Estimates, from a fitted model

# ML-estimated volume per atom [Å³ per atom]; ML-estimated highest phonon frequency [wavenumbers]; ML-estimated bulk modulus [GPa]; ML-estimated thermal conductivity [W/(cm K)]
K3LuF6 = 18.32 455 36.0 0.0236
MgNi9Sn3Pd = 13.39 302 150 0.169
Ag3Y(AsO4)2 = 13.73 862 87 0.0127
Sc3InS5O = 19.12 473 89 0.0230
HfTl2S3 = 25.2 310 31.4 0.0078
CoMg2O5 (Pbam) = 10.00 754 133 0.059
Er5Ti3Ni16As12 = 14.53 314 143 0.0397
Pr4Se3N1.4Sb0.6 = 25.8 399 63 0.0156
Na2HfO3 (C2/c, no. 15) = 12.51 596 88 0.0393
MnBIr = 10.97 592 231 0.118
LiNbSe2O7 = 13.43 938 38.6 0.0168
Hf3Mg2Ga6 = 17.94 275 101 0.234
K3VF6 = 16.54 531 37.3 0.0162
Ba3CoHf2O9 = 13.99 748 146 0.0279
In2Sb2Te5 = 31.8 156 33.6 0.0052
Na2Zn4Cd2Ge4O15 = 13.45 849 85 0.0286
K3AuO2 = 22.6 550 29.7 0.0124
Ti2Ag2As2Se11 = 23.9 321 31.3 0.0071
SmH6C3S9 = 17.33 2394 16.7 0.0131
BiC4HN4O4 = 12.69 2860 25.0 0.0189
H3ZnNCl4O3 = 16.01 3009 13.9 0.0111
SiBiAgSe4 = 25.3 432 37.0 0.00423
Li8S3AgC3N5 = 14.66 1766 27.8 0.0174
SrNiH3 = 10.00 1135 74 0.363